Machine-learning estimates, not calculations

We ran surrogate HSE06 on Ga on Ti's site next to interstitial Ni in rutile TiO2 (remark: shallow levels aren't counted) and found that its ε(+3/+2) − E_V is 0.25 eV.

When the H interstitial directly beside Cu substituting for Al in sapphire (Al2O3) is calculated with surrogate HSE06 (remark: shallow levels aren't counted), the location of ε(+1/0) above the valence band edge is 1.08 eV.

When an extra Na atom between lattice sites immediately neighbouring the S-on-Ge substitution in diamond-cubic Ge in Fd-3m is calculated with surrogate HSE06 (remark: shallow levels aren't counted), the (+1/-1) level measured from the valence band maximum is 0.72 eV.

When a nearest-neighbor pair of a Mn atom occupying a La site and Be replacing a La atom in hexagonal La2O3 in P-3m1 is calculated with ML-predicted HSE06 (remark: shallow levels aren't counted), the -2/-3 level, VBM-referenced is 4.01 eV.

When the vanadium interstitial neighboring a B atom occupying a Zr lattice site in monoclinic ZrO2 in P21/c is calculated with ML-predicted HSE06 (remark: shallow levels aren't counted), the charge-state transition level (1+/0) referenced to the VBM is 3.39 eV.

We ran ML-estimated HSE06 on silicon at a carbon site beside sodium at a carbon site in 4H-SiC (remark: shallow levels aren't counted) and found that its E(+2/+1) − E_VBM is 0.83 eV.

We ran ML-HSE06 on a complex of Al replacing a Zn atom and a Ga atom occupying a Se site in zinc-blende ZnSe (remark: shallow levels aren't counted) and found that its +2/+1 thermodynamic level (from VBM) is 0.11 eV.

We ran ML-estimated HSE06 on the B_Si-Re_Si pair in hafnon (HfSiO4) (remark: shallow levels aren't counted) and found that its transition level above valence band (-1/-2) is 5.84 eV.

When Mo replacing a Ca atom next to Ta replacing a Ca atom in fluorite CaF2 is calculated with surrogate HSE06 (remark: shallow levels aren't counted), the ε(+2/+1) − E_V is 5.55 eV.

We ran ML-estimated HSE06 on the Zr-on-Mo substitution as a nearest neighbour of Be at a site normally held by Mo in 2H-MoS2 in P63/mmc (remark: shallow levels aren't counted) and found that its thermodynamic -1/-2 level above the valence band is 0.29 eV.

When La on Ga's site next to interstitial vanadium (V, which isn't a vacancy) in zinc-blende GaAs in F-43m is calculated with ML-predicted HSE06 (remark: shallow levels aren't counted), the transition level above valence band (+2/+1) is 0.4 eV.

We ran surrogate HSE06 on Nb occupying one Hf site immediately neighbouring one Zr atom in place of a host Hf atom in monoclinic HfO2 (remark: shallow levels aren't counted) and found that its ε(0/-1) − E_V is 4.5 eV.